Estimated by a model fitted to DFT

ML-HSE06 predicts that a vacancy of B next to interstitial K in cubic BAs (F-43m) (remark: shallow levels aren't counted) has a transition level above valence band (+1/0) of 0.07 eV.
estimated HSE06 predicts that Na on the Ga site paired with W substituting for Ga in wurtzite GaN (P63mc) has a binding energy when E_F lies at mid-gap of 2.57 eV.
ML-estimated HSE06 predicts that S(O) diffusing via V(O) in charge state 0 in zircon, ZrSiO4 has a kinetic barrier to long-range diffusion of 4.14 eV.
ML-HSE06 predicts that the Ga_Si-O_Si complex in 4H-SiC (P63mc) (remark: shallow levels aren't counted) has a 0/-1 ionization level above the VBM of 1.7 eV.
ML-predicted HSE06 predicts that S on Mo's site next to W on Mo's site in molybdenite (MoS2) (P63/mmc) (remark: shallow levels aren't counted) has a position of the 0/-1 level above the VBM of 0.83 eV.
ML-predicted HSE06 gives migration of interstitial Ru in HfO2 (Pca21) (polar orthorhombic, charge +1) an energy barrier for diffusion (excluding formation) of 2.54 eV.
ML-r2SCAN predicts that the +1 state of F substituting O and migrating via a O vacancy in TiO2 (I41/amd) (anatase) has a hopping barrier for long-range diffusion of 2.35 eV.
surrogate r2SCAN predicts that the Nb interstitial in charge state +5 in Y3Al5O12 (Ia-3d) (garnet) has a long-range migration barrier of 1.74 eV.
ML-r2SCAN predicts that interstitial Ta diffusion in HfSiO4 (I41/amd) (zircon-type, charge +3) has a migration barrier of 0.73 eV.
ML-predicted HSE06 gives a single Na atom replacing Si as a nearest neighbour of a single Na atom replacing Si in beta-Si3N4 a neutral-state association energy of 2.39 eV.
estimated HSE06 gives silver at a gallium site next to a Fe_i interstitial in beta-Ga2O3 (C2/m) a binding energy for Ag_Ga(-1) + Fe_i(+2) → Ag_Ga–Fe_i(+1) of 1.52 eV.
surrogate HSE06 predicts that the C_i-H_i pair in zinc-blende GaSb has a Fermi-level-dependent binding energy at the valence band's top of 1.18 eV.
ML-estimated HSE06 predicts that Be at a site normally held by C and the Ni interstitial side by side in C (Fd-3m) has a charge-neutral pair binding energy of 4.96 eV.
surrogate HSE06 gives the Mn_Al substitutional defect and the Si_Al substitutional defect side by side in 2H-AlN (remark: shallow levels aren't counted) a thermodynamic charge transition level (+1/0) from the valence band of 1.76 eV.
estimated HSE06 gives a nearest-neighbor pair of interstitial oxygen and an extra, interstitial nitrogen atom in germanium (remark: shallow levels aren't counted) a transition level for +1/0 relative to the VBM of 0.61 eV.
ML-predicted HSE06 gives B on Si's site next to Na on Si's site in diamond cubic Si a binding energy associated with B_Si(-1) + Na_Si(-1) → B_Si–Na_Si(-2) of 0.14 eV.
ML-predicted HSE06 gives carbon substituting for hafnium paired with a Ti_Zr substitution in Hf0.5Zr0.5O2 in hafnia's polar orthorhombic form, with Hf and Zr in alternate (001) planes an energy released by the reaction C_Hf(-1) + Ti_Zr(-1) → C_Hf–Ti_Zr(-2) of 0.45 eV.
ML-predicted HSE06 gives the Cu_Sc-Co_i pair in bixbyite Sc2O3 (remark: shallow levels aren't counted) a transition level above valence band (0/-1) of 3.46 eV.
ML-estimated HSE06 gives a nearest-neighbor pair of Y substituting for Ca and In in place of one Ca atom in fluorite CaF2 a binding energy with the Fermi level at mid-gap of -0.29 eV.
estimated HSE06 predicts that an interstitial Si atom paired with Ge on the Si sublattice at nearest-neighbour distance in α-quartz SiO2 (P3221) (remark: shallow levels aren't counted) has a position of the 0/-1 level above the VBM of 6.28 eV.
surrogate r2SCAN predicts that K_int carrying total charge +1 in bulk hexagonal BN has a migration energy of 0.3 eV.
ML-predicted r2SCAN gives diffusing C interstitials, q = -2 in GaAs (F-43m) (zinc-blende) a migration barrier of 1.03 eV.
estimated HSE06 predicts that a C_O substitution paired with a H atom at an interstitial site in bixbyite Y2O3 has an energy gain upon C_O(0) + H_i(+1) → C_O–H_i(+1) of 1.86 eV.
ML-predicted HSE06 predicts that Hf interstitial in charge state +2 in cuprite Cu2O has a migration barrier of 0.88 eV.
ML-estimated HSE06 gives Co migration by the interstitial mechanism in InGaZnO4 (P2/m) (ordered crystalline, charge +3) a migration enthalpy of 1.17 eV.
surrogate HSE06 gives P occupying one In site next to substitutional F on the O site in cubic In2O3 a E_B (neutral) of 0.63 eV.
estimated HSE06 gives Mo substituting for W immediately neighbouring the Sn-on-W substitution in 2H-WSe2 (P63/mmc) a binding energy (positive if they attract) (Mo_W(0) + Sn_W(-1) → Mo_W–Sn_W(-1)) of -0.16 eV.
ML-predicted r2SCAN predicts that mobile interstitial Y, q = +3 in WS2 (P63/mmc) (bulk 2H) has a migration energy of 1.49 eV.
ML-estimated HSE06 predicts that Si hopping via vacancies in ZnO (P63mc) (wurtzite, on O's site, paired with a vacancy of O, charge 0) has a diffusion barrier of 2.28 eV.
estimated HSE06 gives the Cl_i defect and Ge substituting for Al side by side in rhombohedral LaAlO3 (remark: shallow levels aren't counted) a ε(+3/+2) referenced to the valence band edge of 0.15 eV.
ML-predicted HSE06 gives Mo replacing an Al atom beside substitutional Ga on the Al sublattice in θ-Al2O3 a binding energy (positive if they attract) (Ga_Al(0) + Mo_Al(-1) → Ga_Al–Mo_Al(-1)) of 0.05 eV.
surrogate HSE06 gives one F atom in place of a host O atom next to one Mn atom in an interstitial position in monoclinic ZrO2 (remark: shallow levels aren't counted) a +3/+2 charge-state transition energy above the VBM of 2.49 eV.